Surrogate-model predictions

Im-3m Mo (111) on top of P6_3/mmc C (0001) was studied in estimated r2SCAN+rVV10, where its ideal work of separation (W_sep) equals 1 J/m^2.